Estimated by a model fitted to DFT

Calculations on the first-neighbour pair formed by one Lu atom in place of a host Hf atom and Ca substituting for Hf in HfO2 (space group Pca21) with ML-predicted HSE06 yield a binding energy for all-neutral constituents of 0.66 eV. With surrogate HSE06, we obtain for Ge replacing an Al atom next to a Ni atom at an interstitial site in α-Al2O3 (space group R-3c) a binding energy (attraction positive) for Ge_Al(-3) + Ni_i(0) → Ge_Al–Ni_i(-3) of 1.62 eV. Calculations on the Ga_i-O_i pair in hexagonal GaN with estimated HSE06 yield a fixed-charge binding energy for Ga_i(+1) + O_i(0) → Ga_i–O_i(+1) of 2.7 eV. Calculations on N on C's site next to interstitial Be in 4H-SiC with ML-HSE06 yield a binding energy of the neutral pair of 0.42 eV.